Q: What does ML-r²SCAN+rVV10, without spin-orbit coupling, averaged at 300 K, over all directions give for HfInLiO$_{4}$ [P2/c]?
A: The ⟨m$_{h}$*⟩ is 3.1 m_0.

Q: What does ML-DFT (r2SCAN) give for K4Sr4Pa2TlF27 [Ibam]?
A: The valence-band hole effective mass is 14 m_0.

Q: What does ML-r²SCAN+rVV10 give for Ga$_{2}$Te$_{4}$Zn$_{3}$ [Pmm2]?
A: The valence-band hole effective mass is 0.3 m_0.

Task: estimate the ML-DFT (r2SCAN) result for O$_{4}$PdTi [P2/c].
Answer: valence-band hole effective mass 2.3 m_0

Q: What does ML-r²SCAN+U+rVV10 give for Br$_{4}$Cl$_{4}$In$_{2}$Mn$_{3}$ [Cmm2]?
A: The valence-band hole effective mass is 2.3 m_0.

Task: estimate the ML-DFT (r2SCAN) result for AgNNdP$_{5}$Zn [Pmn2$_{1}$].
Answer: valence-band hole effective mass 0.5 m_0

Q: What does ML-DFT (r2SCAN) give for NaGdGe2O6 [R-3]?
A: The valence-band hole effective mass is 4 m_0.

Q: What does ML-r²SCAN, without spin-orbit coupling, averaged at 300 K, over all directions give for Cs4BeVSe5 [Cmc21]?
A: The ⟨m$_{h}$*⟩ is 11 m_0.

Task: estimate the ML-DFT (r2SCAN) result for B$_{3}$HO$_{5}$ [P2$_{1}$].
Answer: valence-band hole effective mass 5 m_0

Q: What does ML-DFT (r2SCAN) give for KMnO4 [Pnma]?
A: The valence-band hole effective mass is 7 m_0.

Task: estimate the ML-DFT (r2SCAN) result for Na$_{2}$In$_{2}$(HPO$_{4}$)$_{4}$·H$_{2}$O [P-1].
Answer: valence-band hole effective mass 11 m_0

Task: estimate the ML-DFT (r2SCAN) result for CsK2IrH6 [Fm-3m].
Answer: valence-band hole effective mass 33 m_0

Task: estimate the ML-r²SCAN+rVV10 result for C$_{13}$H$_{15}$NO$_{4}$Zn [P-1].
Answer: valence-band hole effective mass 9 m_0

Task: estimate the ML-DFT (r2SCAN) result for Ba$_{2}$F$_{7}$Na$_{3}$ [I4/mmm].
Answer: valence-band hole effective mass 5 m_0

Task: estimate the ML-DFT (r2SCAN) result for AsBi$_{3}$Te$_{6}$ [R3m].
Answer: valence-band hole effective mass 0.27 m_0

Q: What does ML-DFT (r2SCAN) give for YAuS2 [R-3m]?
A: The valence-band hole effective mass is 0.6 m_0.